Estimates, from a fitted model

For each compound: ML-estimated band gap [eV]; ML-estimated volume per atom [Å³]; ML-estimated heat conductivity [W m⁻¹ K⁻¹]; ML-estimated T_m [K]; ML-estimated hardness [GPa]
Sc₃.₆Y₀.₄Au₂O₉ is 2.5 12.01 3.51 1900 9.6
monoclinic Zn₂Te₂.₉₇S₀.₀₃O₈ (No. 15) is 3.8 14.76 1.37 1000 3.13
Sr0.3Be0.7O is 6.5 10.76 6.6 2000 10.0
Ag₂SnPbS₄ is 1.4 23.1 0.350 950 1.14
Nd₂CdS₄ is 2.4 25.4 1.90 1700 2.81
CsNd₀.₉Gd₀.₁O₂ is 4.2 20.5 1.42 1900 3.79
Tl₀.₂K₀.₈AsSe₂ is 1.7 29.3 0.61 720 0.64
B2TeSe6 is 1.6 23.8 1.99 730 1.68
Ba₅La₆P₂O₁₉ is 5.0 16.69 1.46 2100 5.7
FeTe₂Au is 0.13 23.7 3.56 1000 1.35
AgAlSeTe is 2.3 26.6 0.73 1100 1.90
orthorhombic Li₀.₈₅Na₀.₁₅InS₂O₆ (No. 61) is 4.9 13.75 1.83 860 3.07
Mn₀.₈₆Be₀.₁₁Bi₀.₉₉Nb₀.₇P₀.₃₂O₅ is 2.4 13.28 1.11 1400 4.68
La₄MnAlSbS₁₀ is 1.9 23.1 0.99 1500 3.00
PtFS₃ is 1.6 19.63 4.80 710 2.35
Tl0.25K0.75Cd4As3 (P4/mmm) is 0.44 25.6 1.15 980 1.50
HgGa4Sb4O is 0.48 25.7 2.15 870 3.34
CsSiB₃Pt₃O₁₀ is 2.5 13.13 4.85 1300 10.3
Cs₀.₉K₀.₁Rb₂BiCl₆ is 3.3 34.7 0.373 870 0.61
CsYbZnTeSe₆ is 1.4 29.5 0.55 990 2.07
BiAg(SeO₄)₂ is 2.9 13.95 1.01 870 2.67
Ta₀.₂Sb₀.₈PO is 1.1 19.83 2.84 990 4.67
La₂Sr₅Be₆P₁₂Sn₂ is 0.9 21.0 1.62 1600 4.92
orthorhombic SnN₄O₇ (No. 31) is 3.5 14.32 1.97 420 1.45